Machine-learning estimates, not calculations

Formula	Theory	Remark	Ideal work of separation (W_sep) [J/m²]
ScGe(010) (Cmcm) grown on MgCl₂(0001) (P3̄m1)	estimated r2SCAN+rVV10	this method failed a lab check: work of separation	0.25
NiAs(101̄0) (P6₃/mmc) grown on AlAs(110) (F4̄3m)	estimated r2SCAN+rVV10	this method failed a lab check: work of separation	0.88
Sr₂Ru₃O₁₀(100) (C2/m) grown on CuAlO₂(112̄0) (R3̄m)	estimated r2SCAN+rVV10	this method failed a lab check: work of separation	1.15
AgCl(100) (Fm3̄m) grown on Cu₂ZnSnSe₄(001) (I4̄)	estimated r2SCAN+rVV10	-	0.84
CdS(110) (F4̄3m) grown on PbTiO₃(100) (P4mm)	estimated r2SCAN+rVV10	-	0.77
I41/a CaZnF4(101) on Pbcn BiVO4(001)	estimated r2SCAN+rVV10	-	0.92
I41md TaAs(101) on I-42d AgInS2(101)	estimated r2SCAN+rVV10	this method failed a lab check: work of separation	1.72
P6/mmm LaGa2(10-11) on P63/mmc Ti2AlC(0001)	estimated r2SCAN+rVV10	-	2.96
LaRh(001) (Cmcm) grown on PdHg(111) (P4/mmm)	estimated r2SCAN+rVV10	-	2.46
Ba₂PdF₆(100) (Cmce) grown on CsAu(100) (Pm3̄m)	estimated r2SCAN+rVV10	-	0.64
Pm-3m Ti3AlN(111) on P63/mmc MoS2(0001)	estimated r2SCAN+rVV10	this method failed a lab check: work of separation	1.54
Pm-3m HfRu(100) on R-3m YOF(0001)	estimated r2SCAN+rVV10	this method failed a lab check: work of separation	1.1
P63/mmc V2AlC(0001) on P-31c Ti6O(0001)	estimated r2SCAN+rVV10	-	5.22
Immm Ti3B4(001) on Fm-3m SnTe(110)	estimated r2SCAN+rVV10	this method failed a lab check: work of separation	1.84
P6/mmm MgB2(10-11) on I4/mmm WSi2(110)	estimated r2SCAN+rVV10	-	2.97
YB₂(101̄1) (P6/mmm) grown on CuAl₂(110) (I4/mcm)	estimated r2SCAN+rVV10	-	2.53
TiAl₃(112) (I4/mmm) grown on NbTe₂(201̄) (C2/m)	estimated r2SCAN+rVV10	-	0.96
P63/mmc WB2(0001) on Pm-3m YAg(111)	estimated r2SCAN+rVV10	-	3.17
Cu(110) (Fm3̄m) grown on V₃B₂(100) (P4/mbm)	estimated r2SCAN+rVV10	-	4.26
Al(100) (Fm3̄m) grown on PbF₂(111) (Fm3̄m)	estimated r2SCAN+rVV10	this method failed a lab check: work of separation	0.82
NaTmS₂(101̄4) (R3̄m) grown on BaTiO₃(010) (Amm2)	estimated r2SCAN+rVV10	-	0.83
SmSF(001) (P4/nmm) grown on ZrO₂(100) (P4₂/nmc)	estimated r2SCAN+rVV10	-	0.67
CuI(100) (F4̄3m) grown on InP(100) (F4̄3m)	estimated r2SCAN+rVV10	-	1.53
Fm-3m HfN(100) on Pm-3m Mg3NF3(100)	estimated r2SCAN+rVV10	this method failed a lab check: work of separation	0.85